Throughout this document, values are a machine-learned model's estimates of what the named functional would produce, not calculations or measurements. Some random noise has been added.

The association energy (neutral pair from neutral constituents, positive = bound) for Mo on Ge's site next to Te on Ge's site in diamond-cubic Ge (Fd-3m), according to estimated hybrid DFT (HSE06), is 1.6 eV.
In this work, the minimum segregation energy (interface minus semiconductor interior, at the most favourable site) for MoSi2 (MoSi2 type) on Ge(111) with an interstitial Zn atom at the interface (remark: an idealized interface) at the estimated DFT (r2SCAN) level is about -1.7 eV.
Modelling the Zn_Si substitutional defect located at the Si(100)/Cu boundary (remark: an idealized interface) with estimated DFT (r2SCAN), one finds that the segregation energy per atom (most stable interface position minus a position inside the semiconductor) is -1.78 eV.
Turning to one Cr atom in an interstitial position at the MgPd/Si(111) interface (remark: an idealized interface), the estimated DFT (r2SCAN) best-site segregation energy amounts to -1.7 eV.
The value we adopt for the estimated hybrid DFT (HSE06) binding energy of the complex (positive = bound) for neutral pair from neutral constituents of a complex of interstitial manganese and a hydrogen-on-silicon substitution in zincblende Si0.5Ge0.5 (atomically ordered alloy) is about 2.4 eV.
Estimated r2SCAN+rVV10 work of separation (relaxed, with the impurity staying on whichever surface gives the lower energy) for an interface holding 0.19 ML of Mn between CuAu(101) and Ti-terminated aluminium diboride-structured TiB2(0001) (remark: this method has passed no lab check, and failed one on pairs that react): 4.0 J m-2.
Property: Eb for neutral defects (energy released on pairing); system: Ca on Si's site next to interstitial Ag in α-quartz SiO2 (P3221); estimated hybrid DFT (HSE06) value: about 6.9 eV.
Estimated r2SCAN+rVV10 | the Ga(010)/Sr-terminated cubic perovskite-structured SrVO3(001) interface with a sheet density of 1.2e15 N atoms per cm² (remark: this method has passed no lab check, and failed one on pairs that react) | interfacial work of separation (both surfaces relaxed, impurity retained by the one that binds it more strongly) | about 0.3 J m-2
The binding energy (positive if they attract) (between neutral defects) that estimated hybrid DFT (HSE06) assigns to a substitutional nickel impurity at the silicon site neighboring a substitutional boron impurity at the silicon site in zinc-blende Si₀.₅Ge₀.₅ (No. 216, ordered alloy) is 0.1 eV.
The work of separation that estimated DFT (r2SCAN) assigns to the Au(001)-on-α-MoB-structured WB(112) interface carrying H at 11.7 atoms per nm² (remark: not checked against measurements) is about 1.2 J m-2.
